Surrogate-model predictions

{"formula": "TiN(001) on HfSi2(111) (C49 structure)", "xc": "ML-estimated r2SCAN+rVV10", "remark": "this method has passed no lab check, and failed one on pairs that react", "separation work [J/m^2]": 1.56}
{"formula": "Mg(10-10) (P6_3/mmc) on top of SrPd5(0001) (P6/mmm)", "xc": "ML-estimated r2SCAN+rVV10", "ideal work of separation (W_sep) [J/m^2]": 3.87}
{"formula": "Pm-3m YbIn(111) on Pm-3m NbIr3(111)", "xc": "ML-estimated r2SCAN+rVV10", "ideal work of separation (W_sep) [J/m^2]": 3.44}
{"formula": "P63/mmc YCuO2(11-22) on Fd-3m MgRh2O4(100)", "xc": "ML-estimated r2SCAN+rVV10", "ideal work of separation (W_sep) [J/m^2]": 2.19}
{"formula": "Y2C(0001) (R-3m) on top of Ta2Ni(110) (I4/mcm)", "xc": "ML-estimated r2SCAN+rVV10", "ideal work of separation (W_sep) [J/m^2]": 3.04}
{"formula": "LaTe(100) (Fm-3m) on top of VTc(100) (Pm-3m)", "xc": "ML-estimated r2SCAN+rVV10", "ideal work of separation (W_sep) [J/m^2]": 2.39}
{"formula": "Al(111) (Fm-3m) on top of LiPd(10-11) (P-6m2)", "xc": "ML-estimated r2SCAN+rVV10", "ideal work of separation (W_sep) [J/m^2]": 2.88}
{"formula": "RuAl(110) on Al2SiO5(101) (andalusite type)", "xc": "ML-estimated r2SCAN+rVV10", "remark": "this method failed a lab check: a work of adhesion's change between two substrates", "separation work [J/m^2]": 1.03}
{"formula": "P63/mmc YCuO2(11-22) on Fm-3m CaSe(100)", "xc": "ML-estimated r2SCAN+rVV10", "ideal work of separation (W_sep) [J/m^2]": 0.85}
{"formula": "Pnnm FeSe2(010) on P63/mmc Na3P(10-10)", "xc": "ML-estimated r2SCAN+rVV10", "ideal work of separation (W_sep) [J/m^2]": 0.63}
{"formula": "Y2C(0001) (R-3m) on top of RuTe2(111) (Pa-3)", "xc": "ML-estimated r2SCAN+rVV10", "remark": "this method failed a lab check: work of separation", "ideal work of separation (W_sep) [J/m^2]": 2.66}
{"formula": "Fm-3m Ag(100) on Fm-3m AcH2(111)", "xc": "ML-estimated r2SCAN+rVV10", "ideal work of separation (W_sep) [J/m^2]": 1.59}
{"formula": "Fm-3m NdTe(100) on Fm-3m SnTe(100)", "xc": "ML-estimated r2SCAN+rVV10", "remark": "this method failed a lab check: work of separation", "ideal work of separation (W_sep) [J/m^2]": 0.99}
{"formula": "PrPt2(100) (Fd-3m) on top of NdSF(001) (P4/nmm)", "xc": "ML-estimated r2SCAN+rVV10", "remark": "this method failed a lab check: work of separation", "ideal work of separation (W_sep) [J/m^2]": 1.67}
{"formula": "RbF(100) (Fm-3m) on top of MoSe2(0001) (P6_3/mmc)", "xc": "ML-estimated r2SCAN+rVV10", "ideal work of separation (W_sep) [J/m^2]": 0.25}
{"formula": "Lu(0001) (P6_3/mmc) on top of BaMg2Bi2(0001) (P-3m1)", "xc": "ML-estimated r2SCAN+rVV10", "remark": "this method failed a lab check: work of separation", "ideal work of separation (W_sep) [J/m^2]": 1.57}
{"formula": "Li(110) on BaWO4(101) (scheelite structure)", "xc": "ML-estimated r2SCAN+rVV10", "remark": "this method failed a lab check: a work of adhesion's change between two substrates", "separation work [J/m^2]": 0.72}
{"formula": "P4/mbm YB4(001) on Cmcm ZrSi2(001)", "xc": "ML-estimated r2SCAN+rVV10", "ideal work of separation (W_sep) [J/m^2]": 2.24}
{"formula": "Cu(111) on Hf-ended SrHfO3(010) (orthorhombic perovskite structure)", "xc": "ML-estimated r2SCAN+rVV10", "remark": "this method failed a lab check: a work of adhesion's change between two substrates", "separation work [J/m^2]": 1.18}
{"formula": "HfW2(100) (Fd-3m) on top of SrCaSn(001) (Pnma)", "xc": "ML-estimated r2SCAN+rVV10", "remark": "this method failed a lab check: work of separation", "ideal work of separation (W_sep) [J/m^2]": 2.21}
{"formula": "Zr5Ge3(10-10) (P6_3/mcm) on top of SrBi2Ta2O9(100) (Cmc2_1)", "xc": "ML-estimated r2SCAN+rVV10", "remark": "this method failed a lab check: work of separation", "ideal work of separation (W_sep) [J/m^2]": 3.83}
{"formula": "VN(100) (Fm-3m) on top of NdOCl(001) (P4/nmm)", "xc": "ML-estimated r2SCAN+rVV10", "remark": "this method failed a lab check: work of separation", "ideal work of separation (W_sep) [J/m^2]": 0.46}
{"formula": "Pbcn V2C(010) on R-3m TlSbTe2(0001)", "xc": "ML-estimated r2SCAN+rVV10", "remark": "this method failed a lab check: work of separation", "ideal work of separation (W_sep) [J/m^2]": 1.18}
{"formula": "Cmc21 WP2(111) on P4/mmm CoPt(100)", "xc": "ML-estimated r2SCAN+rVV10", "ideal work of separation (W_sep) [J/m^2]": 3.51}